# Neural-network predictions for known or invented materials (not first-principles results)

KCa2YTe4 (space group Cmmm), (131) surface, from the bulk band edges / ML-HSE06 / valence band maximum below the vacuum level 4.87 eV
Ag2CdGeTeS3 (space group Cm), (311)-oriented surface, from the bulk band edges / ML-r²SCAN / valence band maximum below the vacuum level 5.61 eV
Li6MgTe4 (space group P42/nmc), (101)-oriented surface, from the bulk band edges / ML-HSE06 / valence band maximum below the vacuum level 5.25 eV
Ca2ZrO4 (space group Pbam), (111)-oriented surface, from the bulk band edges / ML-r²SCAN / valence band maximum below the vacuum level 5.25 eV
cadmium silicon diarsenide (space group I-42d), (110)-oriented surface, from the bulk band edges / ML-HSE06 / valence band maximum below the vacuum level 5.32 eV
Cu2MgSiTe2At2 (space group C2), (100)-oriented surface, from the bulk band edges / ML-r²SCAN / valence band maximum below the vacuum level 4.81 eV
ScTiV2O6 (space group R3), (2-1-19)-oriented surface, from the bulk band edges / ML-r²SCAN+rVV10 / valence band maximum below the vacuum level 4.06 eV
FeHfTaO6 (space group P42nm), (100) surface, from the bulk band edges / ML-r²SCAN+U / valence band maximum below the vacuum level 8.10 eV
FeBaF4 (space group P-1), (1-11) surface, from the bulk band edges / ML-HSE06 / valence band maximum below the vacuum level 5.18 eV
Ba3Al2P4 (space group C2/c), (110)-oriented surface, from the bulk band edges / ML-HSE06 / valence band maximum below the vacuum level 3.46 eV
Ge18Si5 (space group I-43m), (100)-oriented surface, from the bulk band edges / ML-HSE06 / valence band maximum below the vacuum level 4.98 eV
Cu2MgSiS4 (space group I-42m), (001)-oriented surface, from the bulk band edges / ML-r²SCAN+rVV10 / valence band maximum below the vacuum level 5.03 eV